Machine-learning estimates, not calculations

titanium trialuminide (112)/hafnium oxide (010) [Pbca] interface
functional: estimated r²SCAN+rVV10
remark: this method failed a lab check: work of separation
work of separation (WoS): 2.13 J/m2